Sr3GeO5 (space group #130), O-site vacancy (V_O); ML-r2SCAN with HSE06 band edges (remark: further charges may be stable); donor level (+/0) above E_v 4.12 eV
manganese gold rhodium antimonide Mn2AuRh4Sb (space group #123), (0 0 1) surface; ML-DFT-r2SCAN; work function 4.62 eV
calcium gallium selenide Ca3Ga2Se6 (space group #4); ML-r2SCAN+rVV10; ΔE_f -1.53 eV/atom
stack with a mixed oxide of indium (75%) and boron (25%) between amorphous SiO2 and amorphous HfO2; ML-DFT-r2SCAN (remark: a learned potential made the glass; this method failed a lab check; the HfO2 is largely crystalline); ΔVt -0.133 V
Al2Si2Se7 (space group #5); ML-DD-RSH-CAM with spin-orbit coupling; estimated E_g 3.38 eV
amorphous Ca0.54Si0.46O1.46; ML-DFT-r2SCAN (remark: a learned potential made the glass); static relative permittivity 9.2
amorphous Si50C28H16N6 at 1.776 g/cm³; ML-r2SCAN+rVV10 (remark: a learned potential made the glass); ΔE_f 0.16 eV/atom
Na3CaFe3As2N7 (space group #40); ML-DD-r2SCANH with spin-orbit coupling; estimated E_g 1.94 eV